tetragonal Ca2HoSbO6 in I4/m, No. 87 by ML-r2SCAN => clamped-ion dielectric permittivity ε(∞) 3.73
cubic strontium selenide (SrSe) in Fm-3m, No. 225 by ML-HSE06 => clamped-ion dielectric permittivity ε(∞) 4.66